formula  space group  method  result
Zr2V2Ru  I4/mmm  ML-DFT-r2SCAN  shear modulus 64 GPa
HfPd3/AlN(000-1) interface  -  ML-DFT-r2SCAN  interface energy 2.15 J/m²